Predictions of a model fitted to DFT for known or invented materials.

Li5AsO (space group P21/m) by ML-r²SCAN → estimated bandgap 2.0 eV
Pd2TiSn (space group R-3) by ML-r²SCAN → estimated bandgap 0.0 eV